formula & functional & remark & EWF [eV] \\
\hline
Ti3Ga/a-HfSiO4 gate stack, interfacial oxygen 4.5 nm⁻² & ML-r²SCAN & a learned potential made the glass; this method failed a lab check & 4.11 \\
FeY/a-SiO2 gate stack & ML-r²SCAN & a learned potential made the glass; this method failed a lab check & 3.14 \\
Ir3Si/a-HfSiO4 gate stack & ML-r²SCAN & a learned potential made the glass; this method failed a lab check & 4.98 \\
Nb3Sb/a-ZrO2 gate stack & ML-r²SCAN & a learned potential made the glass; this method failed a lab check & 4.05 \\
crystalline RuW/a-Al2O3 gate stack & ML-r²SCAN & a learned potential made the glass; this method failed a lab check & 4.51 \\
crystalline Ta3TiN4/a-HfO2 gate stack & ML-r²SCAN & a learned potential made the glass; this method failed a lab check & 4.69 \\
ScTa on amorphous HfSiO4 & ML-r²SCAN & a learned potential made the glass; this method failed a lab check & 3.76 \\
BaSi on amorphous Al2O3 & ML-r²SCAN & a learned potential made the glass; this method failed a lab check & 3.26 \\
crystalline OsW/a-Al2O3 gate stack, interfacial oxygen 4.5 nm⁻² & ML-r²SCAN & a learned potential made the glass; this method failed a lab check & 4.97 \\
crystalline Ti3TaN4/a-SiO2 gate stack & ML-r²SCAN & a learned potential made the glass; this method failed a lab check & 3.48 \\
Nb3Co/a-ZrO2 gate stack & ML-r²SCAN & a learned potential made the glass; this method failed a lab check & 3.92 \\
MgW/a-ZrO2 gate stack, interfacial oxygen 4.5 nm⁻² & ML-r²SCAN & a learned potential made the glass; this method failed a lab check & 3.55 \\